Machine-learning estimates, not calculations

{"compound": "tetragonal Ti5Se4(110)/cubic HfC(100) interface", "method": "surrogate r2SCAN+rVV10", "ideal work of separation [J m⁻²]": 1.49}
{"compound": "P21/m MoTe2(001) on R-3m Sb2Te2Se(0001)", "method": "surrogate r2SCAN+rVV10", "remark": "this method failed a lab check: work of separation", "ideal work of separation [J m⁻²]": 0.28}
{"compound": "I4/mcm Fe2B(101) on Fm-3m CsF(110)", "method": "surrogate r2SCAN+rVV10", "remark": "this method failed a lab check: work of separation", "ideal work of separation [J m⁻²]": 0.57}
{"compound": "tetragonal Co2B(101)/orthorhombic NiSi(011) interface", "method": "surrogate r2SCAN+rVV10", "ideal work of separation [J m⁻²]": 4.28}